Surrogate-model predictions for real and hypothetical materials (not simulated directly).

Within ML-r2SCAN+rVV10, glassy C43Ge35H15N7 (mass density 2.603 g cm⁻³) (remark: a learned potential made the glass) is found to have a ΔEf of 0.23 eV/atom.

Within ML-r2SCAN+rVV10, glassy SiO2–K2O–B2O3 (62.1 mol% SiO2, 23.4 mol% K2O, 14.5 mol% B2O3) (remark: a learned potential made the glass) is found to have a ΔEf of -2.72 eV/atom.

Within ML-r2SCAN+rVV10, glassy Sn14Ge12Se74 (at.%) (remark: a learned potential made the glass) is found to have a ΔEf of -0.17 eV/atom.

glassy SiO2–Al2O3–CaO (59.5 mol% SiO2, 19 mol% Al2O3, 21.4 mol% CaO) was studied in ML-r2SCAN+rVV10 (remark: a learned potential made the glass), where its ΔEf equals -3.14 eV/atom.

Within ML-r2SCAN+rVV10, amorphous Si82Mg18 oxynitride with 25% N (remark: a learned potential made the glass) is found to have a ΔEf of -2.43 eV/atom.

glassy Sn7Te57Se36 (at.%) was studied in ML-r2SCAN+rVV10 (remark: a learned potential made the glass), where its ΔEf equals 0.04 eV/atom.

Within ML-r2SCAN+rVV10, glassy Si63C37 (mass density 2.525 g cm⁻³) (remark: a learned potential made the glass) is found to have a ΔEf of 0.26 eV/atom.

amorphous Si52Ga23Zn16Zr9 oxide was studied in ML-r2SCAN+rVV10 (remark: a learned potential made the glass), where its ΔEf equals -2.63 eV/atom.

amorphous Y96H4 at 2.381 g/cm³ was studied in ML-r2SCAN+rVV10 (remark: a learned potential made the glass), where its ΔEf equals 0.09 eV/atom.

Within ML-r2SCAN+rVV10, amorphous Ag46In2Ge52 (remark: a learned potential made the glass) is found to have a ΔEf of 0.25 eV/atom.

melt-quenched amorphous In71Zn29 (at.%) was studied in ML-r2SCAN (remark: a learned potential made the glass), where its ΔEf equals 0.05 eV/atom.

Within ML-r2SCAN+rVV10, glassy SiO2–B2O3–Li2O (82.4 mol% SiO2, 10.6 mol% B2O3, 7.1 mol% Li2O) (remark: a learned potential made the glass) is found to have a ΔEf of -2.86 eV/atom.